Properties predicted by machine learning (not simulated directly):

With ML-r2SCAN+rVV10 with HSE06 band edges, we obtain for orthorhombic Ca2Ge(001) covered by rhombohedral KYS2(0001) a ΔE_v (KYS2 relative to Ca2Ge) of -2.83 eV.